Q: What does ML-DFT (r2SCAN) give for the a-Al₂O₃–crystalline Ti₃MoN₄ interface, interfacial oxygen 7 nm⁻² (remark: a learned potential made the glass; this method failed a lab check)?
A: The effective work function is 5.99 eV.

Q: What does ML-DFT (r2SCAN) give for the a-SiO₂–Ru₃Mg interface (remark: a learned potential made the glass; this method failed a lab check)?
A: The effective work function is 3.50 eV.

Task: estimate the ML-DFT (r2SCAN) result for the a-HfO₂–HfPd interface (remark: a learned potential made the glass; this method failed a lab check).
Answer: effective work function 3.59 eV

Q: What does ML-DFT (r2SCAN) give for the a-ZrO₂–largely disordered lutetium monosilicide interface, interfacial oxygen 2 nm⁻² (remark: a learned potential made the glass; this method failed a lab check)?
A: The effective work function is 3.52 eV.

Task: estimate the ML-DFT (r2SCAN) result for the a-Al₂O₃–PtRh interface (remark: a learned potential made the glass; this method failed a lab check).
Answer: effective work function 5.09 eV

Q: What does ML-DFT (r2SCAN) give for the a-Al₂O₃–largely disordered BaLa interface, interfacial oxygen 7 nm⁻² (remark: a learned potential made the glass; this method failed a lab check)?
A: The effective work function is 3.02 eV.

Task: estimate the ML-DFT (r2SCAN) result for the a-SiO₂–Pt₃Al interface (remark: a learned potential made the glass; this method failed a lab check).
Answer: effective work function 4.87 eV

Q: What does ML-DFT (r2SCAN) give for crystalline AuTc on amorphous ZrO2 (remark: a learned potential made the glass; this method failed a lab check)?
A: The effective work function is 4.49 eV.

Task: estimate the ML-DFT (r2SCAN) result for the a-Al₂O₃–largely disordered PtTi interface (remark: a learned potential made the glass; this method failed a lab check).
Answer: effective work function 4.03 eV

Task: estimate the ML-DFT (r2SCAN) result for the a-HfO₂–largely disordered SbLa interface, interfacial oxygen 2 nm⁻² (remark: a learned potential made the glass; this method failed a lab check).
Answer: effective work function 3.68 eV

Q: What does ML-DFT (r2SCAN) give for the a-ZrO₂–crystalline Ni₃VN₄ interface (remark: a learned potential made the glass; this method failed a lab check)?
A: The effective work function is 4.23 eV.

Task: estimate the ML-DFT (r2SCAN) result for the a-HfO₂–largely disordered BeW interface, interfacial oxygen 2 nm⁻² (remark: a learned potential made the glass; this method failed a lab check).
Answer: effective work function 3.98 eV

Task: estimate the ML-DFT (r2SCAN) result for the a-Al₂O₃–crystalline TaZrC₂ interface (remark: a learned potential made the glass; this method failed a lab check).
Answer: effective work function 3.80 eV

Task: estimate the ML-DFT (r2SCAN) result for the a-ZrO₂–crystalline tungsten mononitride interface, interfacial oxygen 4.5 nm⁻² (remark: a learned potential made the glass; this method failed a lab check).
Answer: effective work function 4.56 eV

Q: What does ML-DFT (r2SCAN) give for the a-HfO₂–crystalline MoNiC₂ interface (remark: a learned potential made the glass; this method failed a lab check)?
A: The effective work function is 4.45 eV.

Task: estimate the ML-DFT (r2SCAN) result for the a-SiO₂–crystalline W₃Ir interface (remark: a learned potential made the glass; this method failed a lab check).
Answer: effective work function 4.53 eV

Task: estimate the ML-DFT (r2SCAN) result for the a-ZrO₂–Cu₃Tl interface (remark: a learned potential made the glass; this method failed a lab check).
Answer: effective work function 4.08 eV

Q: What does ML-DFT (r2SCAN) give for the a-HfO₂–crystalline HfTaC₂ interface (remark: a learned potential made the glass; this method failed a lab check)?
A: The effective work function is 3.87 eV.

Q: What does ML-DFT (r2SCAN) give for BaSi on amorphous HfSiO4 (remark: a learned potential made the glass; this method failed a lab check)?
A: The effective work function is 3.62 eV.

Q: What does ML-DFT (r2SCAN) give for crystalline IrTc on amorphous HfSiO4 (remark: a learned potential made the glass; this method failed a lab check)?
A: The effective work function is 4.91 eV.

Q: What does ML-DFT (r2SCAN) give for the a-SiO₂–CaZr interface (remark: a learned potential made the glass; this method failed a lab check)?
A: The effective work function is 3.00 eV.

Q: What does ML-DFT (r2SCAN) give for the a-SiO₂–Ga₃Tl interface (remark: a learned potential made the glass; this method failed a lab check)?
A: The effective work function is 3.92 eV.

Q: What does ML-DFT (r2SCAN) give for crystalline AuRu on amorphous SiO2 (remark: a learned potential made the glass; this method failed a lab check)?
A: The effective work function is 4.88 eV.

Q: What does ML-DFT (r2SCAN) give for Y on amorphous ZrO2 with 7 O/nm² between them (remark: a learned potential made the glass; this method failed a lab check)?
A: The effective work function is 3.51 eV.